Q: What does ML-r2SCAN+rVV10 give for the Hg4CdBeCs4Te8 (02-21) surface [R3, #146]?
A: The ionization potential is 4.3 eV.

Q: What does ML-r2SCAN meta-GGA give for AlLaTeO6 [P2_1/c, #14]?
A: The effective mass (holes) is 6 m_e.